Rough figures, taken from calculations and perturbed at random.

Approximate DFT-r2SCAN | Sn migration by the vacancy mechanism in Ru (P63/mmc, hcp, on Ru's site, paired with a vacancy of Ru) | Ea for diffusion | about 4.21 eV
The approximate DFT-HSE06 data give the partition energy ΔE_part (Si0.5Ge0.5 − Si) for Cl as an interstitial at the interface of Si0.5Ge0.5 on Si(110) (1.19×10¹⁴ per cm²) (remark: the alloy is an ordered stand-in) as -0.23 eV.
Going by approximate DFT-r2SCAN, the ideal work of separation with unrelaxed surfaces for the interface between Co3W and amorphous SiO2 (remark: a learned potential made the glass) should be about 0.8 J m⁻².
In this work, the association energy (energy released on pairing) for EF = Ev + Eg/2 for an O vacancy adjacent to Sr at the La position in rhombohedral LaAlO3 (R-3c, No. 167) at the approximate DFT-HSE06 level is 0.5 eV.
The predicted segregation energy from bulk GaAs for interstitial H at the Al0.25Ga0.75As/GaAs(001) interface (0.78×10¹⁴ atoms/cm²), using approximate DFT-r2SCAN, is about -0.08 eV.
Here the solute segregation energy ΔE_seg referenced to a bulk-like site in Ge for Ge on (001)-oriented Si0.25Ge0.75 with Sn occupying Ge or Si lattice sites at the interface (1.59×10¹⁴ atoms/cm²) (remark: the alloy is an ordered stand-in) is given by approximate DFT-r2SCAN as -0.03 eV.
As for O at the N position adjacent to Mg at the B position in hexagonal BN, the association energy (energy released on pairing) for neutral defects with approximate DFT-HSE06 comes out at about 6.1 eV.
The approximate r²SCAN+rVV10 with HSE06 band edges number for the valence band lineup (bottom layer measured from the top layer) of 1L-MoSi2N4/1L-MoxW1−xSe2 (x = 0.5) (remark: this method failed a lab check: barrier for holes) is 0.84 eV.
The approximate r²SCAN with HSE06 band edges number for the Schottky barrier to the conduction band of ZnO(10-10) covered by Ti3Ir (remark: this method failed its lab check) is about -0.46 eV.
At the approximate DFT-HSE06 level, the association energy (energy released on pairing) for neutral defects for Si at the Zn position adjacent to N at the O position in wurtzite ZnO is about 2.48 eV.
For interstitial H diffusion in zinc blende BAs (F-43m, No. 216, charge state +1), the approximate DFT-HSE06 barrier to long-range migration in three dimensions is about 0.62 eV.
With the approximate r²SCAN+rVV10 functional, the ideal work of separation (W_sep) for Pnma Ni2Ge(001)/P6_3/mmc VP(10-10) works out to 4.0 J m⁻².
Turning to Y(0001) on top of NaCl(110) (rock salt type) (remark: this method failed a lab check: a work of adhesion's change between two substrates), the approximate r²SCAN+rVV10 separation work amounts to 0.3 J m⁻².
The entry for a N vacancy adjacent to Zn at the Al position in wurtzite AlN (P6_3mc, No. 186) records the approximate PBE0 association energy (energy released on pairing) for (Zn_Al–V_N)^- from Zn_Al^- + V_N^0 as 1.04 eV.
The (−/3−) level relative to the valence band maximum obtained with approximate DFT-r2SCAN for an O vacancy adjacent to La at the Hf position in ferroelectric orthorhombic HfO2 is 4.82 eV.
In this work, the ideal work of separation (W_sep) for P6_3/mmc BaAgP(0001)/F-43m GaAs(111)B at the approximate r²SCAN+rVV10 level is 1.73 J m⁻².
In the approximate DFT-HSE06 description of a P vacancy adjacent to Be at the In position in zinc blende InP (F-43m, No. 216), the metastable (2+/+) level's depth below the conduction band minimum is about 0.63 eV.
Method: approximate DFT-HSE06; property: association energy (energy released on pairing) for (B_C–C_i)^2- from B_C^- + C_i^-; structure: a native C interstitial adjacent to B at a substitutional site in C (Fd-3m, No. 227); value: about -0.1 eV.
